# Surrogate-model predictions for real and hypothetical materials

Calculations on GaFe4Hf5 (P4/mmm, tetragonal) with ML-r²SCAN yield a wavelength at the reflectance minimum of 488 nm. With ML-r²SCAN, we obtain for Nb4Zr3 (I4/mmm, tetragonal) a speed of longitudinal sound waves of 4.7 km/s.